A fitted model's guesses for possibly hypothetical materials (not calculations):

La4ThIn3Te8Au [Pmna], (111) surface by ML-BEEF-vdW, on RPBE's structures => ΔE_CO* (BEEF-vdW) -0.72 eV
ScZrSb [I4/mmm], (001) surface by ML-RPBE => energy of adsorption of OH (GGA-RPBE) -1.41 eV
Mg17La2O20(130) surface [Cmcm] by ML-RPBE => C adsorption energy (RPBE) 4.02 eV
Zr2CaN2Se2(01-15) surface [R-3m] by an ML model of the study of adsorption in HSE06 (starting from r2SCAN's structures) => HCOO adsorption energy (HSE06) -1.25 eV
Zr3Ga4Ce2(001) surface [Cmce] by ML-RPBE => C adsorption energy (RPBE) 1.24 eV
SrMgCr(PO4)2 [P-1], (100) surface by ML-DFT (r2SCAN) => adsorption energy E_ads of H at the r2SCAN level 0.56 eV
GaSc3B4(010) surface [Pmmm] by an ML model of the study of adsorption in HSE06 (starting from r2SCAN's structures) => HSE06 adsorption energy of O -2.61 eV
MgPd6Zr(001) surface [P4/mmm] by ML-RPBE => O adsorption energy (RPBE) 0.93 eV